Estimated by a model fitted to DFT

1. rhombohedral LAO (R-3c), Mo at the La position neighboring the Al vacancy (MoLa–VAl): ML-estimated hybrid DFT (HSE06) binding energy E_b (energy cost of separating the pair) for Fermi energy at the valence band edge -0.63 eV
2. 4H-silicon carbide, Au at the Si position neighboring Ga at the Si position (AuSi–GaSi): ML-hybrid DFT (HSE06) binding energy E_b (energy cost of separating the pair) for neutral pair from neutral constituents 0.44 eV
3. rutile stannic oxide (P4_2/mnm), Sr at the Sn position neighboring the Sn vacancy (SrSn–VSn): ML-hybrid DFT (HSE06) binding energy E_b (energy cost of separating the pair) for Fermi energy at the conduction band edge -0.74 eV
4. hexagonal boron nitride, F at the N position neighboring P at the B position (FN–PB): ML-estimated hybrid DFT (HSE06) binding energy E_b (energy cost of separating the pair) for Fermi energy at mid-gap 2.47 eV
5. beta-Ga2O3 (C2/m), Nb on Ga's site next to interstitial O: ML-hybrid DFT (HSE06) binding energy E_b (energy cost of separating the pair) for neutral pair from neutral constituents 2.44 eV
6. tetragonal SrTiO3 (I4/mcm), F on O's site next to Te on O's site: ML-predicted hybrid DFT (HSE06) binding energy E_b (energy cost of separating the pair) for Fermi level at the host's own trapped hole's level -0.04 eV
7. IGZO (InGaZnO4) (P2/m), Nb at the Ga position neighboring the Ga vacancy (NbGa–VGa), atomically ordered alloy: ML-hybrid DFT (HSE06) binding energy E_b (energy cost of separating the pair) for Nb_Ga^{••} + V_Ga′′ ⇌ (Nb_Ga–V_Ga)^{×} 2.29 eV
8. wurtzite gallium(III) nitride (P6_3mc), Be interstitial neighboring a Li interstitial (Be_i–Li_i): estimated hybrid DFT (HSE06) binding energy E_b (energy cost of separating the pair) for Fermi energy at the conduction band edge -0.13 eV
9. diamond-cubic germanium (Fd-3m), Sb on a lattice site neighboring a Li interstitial (Sb_Ge–Li_i): ML-estimated hybrid DFT (HSE06) binding energy E_b (energy cost of separating the pair) for Sb_Ge^{•} + Li_i^{•} + 2 e⁻ ⇌ (Sb_Ge–Li_i)^{×} -0.08 eV
10. diamond cubic silicon, N on a lattice site neighboring Ti on a lattice site (NSi–TiSi): surrogate hybrid DFT (HSE06) binding energy E_b (energy cost of separating the pair) for N_Si′ + Ti_Si^{×} ⇌ (N_Si–Ti_Si)′ 1.17 eV
11. monoclinic zirconium dioxide, F at the O position neighboring a N interstitial (F_O–N_i): ML-predicted hybrid DFT (HSE06) binding energy E_b (energy cost of separating the pair) for F_O^{•} + N_i′′ ⇌ (F_O–N_i)′ 0.85 eV
12. diamond (carbon), Sn on a lattice site neighboring Ti on a lattice site (SnC–TiC): ML-predicted hybrid DFT (HSE06) binding energy E_b (energy cost of separating the pair) for Sn_C^{×} + Ti_C^{•} ⇌ (Sn_C–Ti_C)^{•} 1.55 eV